1. amorphous ZrAs (atomic ratio Zr:As = 71:29): ML-r2SCAN+rVV10 (remark: a learned potential made the glass) density ρ 6.50 g/cc
2. amorphous Zr–Y–O–N (27.2 at.% Zr, 11.1 at.% Y, 42.5 at.% O and 19.1 at.% N): ML-r2SCAN+rVV10 (remark: a learned potential made the glass) density ρ 5.40 g/cc
3. amorphous As5Ag11Se84: ML-r2SCAN+rVV10 (remark: a learned potential made the glass) density ρ 4.91 g/cc
4. amorphous Mo56Na19B14Ga11 oxide: ML-r2SCAN+rVV10 (remark: a learned potential made the glass) density ρ 4.16 g/cc
5. amorphous Hf–Si–Mg–Al–O (20.9 at.% Hf, 7.1 at.% Si, 5.3 at.% Mg, 2.1 at.% Al and 64.5 at.% O): ML-r2SCAN+rVV10 (remark: a learned potential made the glass) density ρ 7.02 g/cc
6. amorphous B–P–Sr–O (19.2 at.% B, 12.8 at.% P, 3.6 at.% Sr and 64.4 at.% O): ML-r2SCAN+rVV10 (remark: a learned potential made the glass) density ρ 2.52 g/cc
7. amorphous Ge–Al–Zr–Ti–O (14.2 at.% Ge, 12.8 at.% Al, 6.4 at.% Zr, 2.1 at.% Ti and 64.5 at.% O): ML-r2SCAN+rVV10 (remark: a learned potential made the glass) density ρ 4.15 g/cc
8. amorphous Fe55Al31In8Nb6 oxide: ML-r2SCAN+rVV10 (remark: a learned potential made the glass) density ρ 4.70 g/cc